{"formula": "CsTaO(V2O7)", "sg": "P21/c", "xc": "ML-r²SCAN shifted to the HSE06 gap", "direct absorption at 589 nm [per μm]": 0.0}
{"formula": "InYMgCl6", "sg": "#163", "xc": "ML-r²SCAN+rVV10 shifted to the HSE06 gap", "direct absorption at 589 nm [per μm]": 0.0}